Estimates, from a fitted model

Columns: ML-estimated band gap [eV]; ML-estimated formation enthalpy [eV/atom]; ML-estimated volume per atom V₀ [Å³]
Hg0.95Zn0.05O | 2.2, -0.52, 15.95
Ba3FO8Se3 | 4.5, -2.2, 17.49
ZrH5 | 2.8, -0.25, 7.73
Zn0.91Cd0.09Cu2SnS4 (#82) | 1.5, -0.59, 20.1
Sn0.2Ge0.8S (#62) | 1.4, -0.39, 21.6
Si0.21Ge0.79 | 0.9, -0.04, 22.0
Eu4Se3S7As4 | 1.5, -1.2, 24.7
BaH2SeCO3F | 4.4, -1.8, 13.50